Estimated by a model fitted to DFT

Zr$_{2}$Si(101) grown on Mg$_{2}$Sn(111); ML-estimated r²SCAN+rVV10 (remark: this method failed a lab check: work of separation); work of separation: 1.8 J/m²
LaOF(100) grown on MoO$_{3}$(100); ML-estimated r²SCAN+rVV10; work of separation: 0.5 J/m²
Sb(0001) grown on NiSb(10$\bar{1}$1); ML-estimated r²SCAN+rVV10; work of separation: 1.2 J/m²
I4/mcm Ta5Ge3(110) on Fm-3m Cs2ZrCl6(110); ML-estimated r²SCAN+rVV10 (remark: this method failed a lab check: work of separation); work of separation: 0.6 J/m²
cubic La(111) grown on Hf$_{3}$Te$_{2}$(001); ML-estimated r²SCAN+rVV10; work of separation: 1.3 J/m²
TiIr$_{3}$(110) grown on Zr$_{3}$GeO$_{8}$(001); ML-estimated r²SCAN+rVV10 (remark: this method failed a lab check: work of separation); work of separation: 2.2 J/m²
LaRu$_{2}$(100) grown on Mg(10$\bar{1}$0); ML-estimated r²SCAN+rVV10; work of separation: 2.5 J/m²
SiO$_{2}$(101) [I$\bar{4}$2d] grown on Na$_{2}$Te(111); ML-estimated r²SCAN+rVV10; work of separation: 1.4 J/m²
P63/mmc Zr(10-10) on P6/mmm NbB2(0001); ML-estimated r²SCAN+rVV10; work of separation: 7.3 J/m²
F-43m AlP(110) on Cmcm Ca3VN3(001); ML-estimated r²SCAN+rVV10; work of separation: 1.6 J/m²
Pm-3m RuAl(100) on F-43m ZrCoBi(100); ML-estimated r²SCAN+rVV10 (remark: this method failed a lab check: work of separation); work of separation: 3.9 J/m²
Pm-3m PrB6(111) on Pm-3m PdCu3(111); ML-estimated r²SCAN+rVV10; work of separation: 2.3 J/m²